Rough figures, taken from calculations and perturbed at random

Crystal; Space group; Case; Theory; Remark; Result
silicon; -; Ge atom occupying a Si site paired with Zn substituting for Si; approximate HSE06; -; -1/-2 ionization level above the VBM 0.96 eV
hexagonal GaN; -; nearest-neighbor pair of a missing N atom and substitutional Sc on the Ga sublattice; approximate HSE06; -; transition level for +2/+1 relative to the VBM 0.14 eV
β-Si3N4; -; Hf_Si-Hf_Si pair; approximate HSE06; some electrons of Hf_Si–Hf_Si(-3) may be the host's own; transition level above valence band (-2/-3) 5.62 eV
C; Fd-3m; B at a site normally held by C next to the Ge_C substitutional defect; approximate HSE06; -; ε(+1/0) above the valence band maximum 0.75 eV
zinc-blende SiGe; F-43m; Sn_Ge-H_i pair, an ordered alloy; approximate HSE06; Sn_Ge–H_i(+1) can rearrange into a lower defect; ε(+1/-1) − E_V 0.93 eV
monoclinic HfO2; -; first-neighbour pair formed by the S-on-O substitution and a vacancy on the Hf sublattice; approximate HSE06; "S_O–v_Hf(0) can rearrange into a lower defect; S_O–v_Hf can rearrange into a lower defect"; energy of the 0/-2 transition above the valence band top 3.53 eV
InGaZnO4; P2/m; Hf_In-O_i complex, an ordered alloy; approximate HSE06; -; ε(+2/+1) referenced to the valence band edge 0.73 eV